1. crystalline ScAlN2/a-HfO2 stack: ML-r2SCAN (remark: a learned potential made the glass) rigid work of separation 2.98 J m⁻²
2. CaCdBe3Se5 (C2221): ML-r2SCAN predicted bandgap energy 2.88 eV
3. monoclinic NaSn2ICl4 (C2/m): ML-r2SCAN+rVV10 predicted bandgap energy 2.77 eV
4. tetragonal barium gold tin antimonide (BaAu2SnSb) (I-4m2): ML-r2SCAN (remark: without LO-TO splitting) highest optical phonon frequency at Γ 149 cm⁻¹
5. orthorhombic La2Ta2InPt4 intermetallic (Pmn21): ML-r2SCAN predicted bandgap energy 0.00 eV
6. orthorhombic Si8MoPd8W7 (Pnma): ML-r2SCAN plasma frequency 1.99 eV
7. FrTl3S2 (C2/m): ML-HSE06 predicted bandgap energy 1.43 eV
8. amorphous Y48Nb41Na11 oxide: ML-r2SCAN (remark: a learned potential made the glass) static dielectric constant ε0 19.9
9. tetragonal barium gold tin telluride (BaAu2SnTe4) (P-421c): ML-r2SCAN+rVV10 isotopically pure average lattice thermal conductivity at 300 K (r2SCAN, BTE) 0.42 W/(m·K)
10. In0.625Al0.375As0.9375Sb0.0625/In0.25Al0.75As0.1875Sb0.8125 on InP(001): ML-HSE06+SOC (remark: this method failed a lab check) valence band step from In0.25Al0.75As0.1875Sb0.8125 to In0.625Al0.375As0.9375Sb0.0625 -0.57 eV
11. monoclinic thulium silver tungsten oxide (TmAgW2O8) (P2/c), (111) facet: ML-RPBE Ead of H using RPBE 0.33 eV
12. tetragonal zinc tin arsenide (ZnSnAs2) (I-42d), (001) facet: an ML model of the study of adsorption in HSE06+D4 (starting from r2SCAN's structures) ΔE_ads(CO) at the HSE06-D4 level -0.44 eV